Within ML-DFT-r2SCAN, Na2AgAs (Cmcm, no. 63) is found to have a mean lattice thermal conductivity with one isotope of each element at 300 K by the Boltzmann equation in r2SCAN of 1.56 W/(m K).

Within ML-DFT-r2SCAN, ZnSnF6 (C2/c, no. 15) (300 K) is found to have an isotopically pure lattice thermal conductivity of 3.6 W/(m K).

Within ML-r2SCAN+rVV10, Na16Hf2InSb9 (Fd-3m, no. 227) (temperature: 300) is found to have a mean lattice thermal conductivity with one isotope of each element at 300 K by the Boltzmann equation in r2SCAN of 0.76 W/(m K).

Within ML-DFT-r2SCAN, SrZn2F6 (P42/mnm, no. 136) (300 K) is found to have an isotopically pure lattice thermal conductivity of 2.26 W/(m K).

Within ML-r2SCAN+rVV10, Li2SrCr2Se5 (C2/m, no. 12) (300 K) is found to have an isotopically pure lattice thermal conductivity of 3.6 W/(m K).

NaInSb4 (F222) (temperature: 300) was studied in ML-r2SCAN+rVV10, where its mean lattice thermal conductivity with one isotope of each element at 300 K by the Boltzmann equation in r2SCAN equals 1.02 W/(m K).

C18H42B20 (P-1, no. 2) (temperature: 300) was studied in ML-r2SCAN+rVV10, where its mean lattice thermal conductivity with one isotope of each element at 300 K by the Boltzmann equation in r2SCAN equals 1.36 W/(m K).

Ba2SrLa6RuO15 (P-1, no. 2) (300 K) was studied in ML-DFT-r2SCAN, where its isotopically pure lattice thermal conductivity equals 1.60 W/(m K).

La7Y8TlO24 (Pm-3m, no. 221) (temperature: 300) was studied in ML-DFT-r2SCAN, where its mean lattice thermal conductivity with one isotope of each element at 300 K by the Boltzmann equation in r2SCAN equals 3.19 W/(m K).

BeSnN2 (Pmc21, no. 26) was studied in ML-DFT-r2SCAN, where its mean lattice thermal conductivity with one isotope of each element at 300 K by the Boltzmann equation in r2SCAN equals 31.5 W/(m K).

Within ML-r2SCAN+rVV10, Cs3K12Rb3Si3P10 (P21/c, no. 14) is found to have a mean lattice thermal conductivity with one isotope of each element at 300 K by the Boltzmann equation in r2SCAN of 0.47 W/(m K).

Within ML-DFT-r2SCAN, ordered ZnSe0.5S0.5 (Cmce, no. 64) (temperature: 300) is found to have a mean lattice thermal conductivity with one isotope of each element at 300 K by the Boltzmann equation in r2SCAN of 11.6 W/(m K).

Within ML-r2SCAN+rVV10, KHoCoSe3 (Cmcm, no. 63) (300 K) is found to have an isotopically pure lattice thermal conductivity of 1.68 W/(m K).

Within ML-r2SCAN+rVV10, MgIn2Te4 (I-42m, no. 121) (300 K) is found to have an isotopically pure lattice thermal conductivity of 4.0 W/(m K).

MgSnSi2O6 (C2/c, no. 15) (300 K) was studied in ML-r2SCAN+U, where its isotopically pure lattice thermal conductivity equals 3.3 W/(m K).

Within ML-DFT-r2SCAN, Sr8Mg3HgTe12 (Imm2) (temperature: 300) is found to have a mean lattice thermal conductivity with one isotope of each element at 300 K by the Boltzmann equation in r2SCAN of 0.90 W/(m K).

Within ML-r2SCAN+rVV10, CdGeSe2 (I-42d, no. 122) is found to have a mean lattice thermal conductivity with one isotope of each element at 300 K by the Boltzmann equation in r2SCAN of 1.69 W/(m K).

Within ML-DFT-r2SCAN, Sc2AlN3 (P-3m1) (at 300 K) is found to have an isotopically pure lattice thermal conductivity of 18.2 W/(m K).

Within ML-DFT-r2SCAN, Sr3MgGa2GeRu3O18 (R3, no. 146) is found to have a mean lattice thermal conductivity with one isotope of each element at 300 K by the Boltzmann equation in r2SCAN of 1.94 W/(m K).

Within ML-DFT-r2SCAN, Ag3Sn2Co3P6 (P-1, no. 2) (300 K) is found to have an isotopically pure lattice thermal conductivity of 1.73 W/(m K).

Within ML-r2SCAN+U, Pa2Ti4Co4SiP4O30 (C2/m, no. 12) (300 K) is found to have an isotopically pure lattice thermal conductivity of 4.1 W/(m K).

Within ML-DFT-r2SCAN, K2Pd3O4 (Fddd, no. 70) (300 K) is found to have an isotopically pure lattice thermal conductivity of 5.4 W/(m K).

Within ML-r2SCAN+U, CuSiO3 (P-1, no. 2) (300 K) is found to have an isotopically pure lattice thermal conductivity of 9.3 W/(m K).

Ag2GaNaO4 (C2/m, no. 12) (temperature: 300) was studied in ML-DFT-r2SCAN, where its mean lattice thermal conductivity with one isotope of each element at 300 K by the Boltzmann equation in r2SCAN equals 10.7 W/(m K).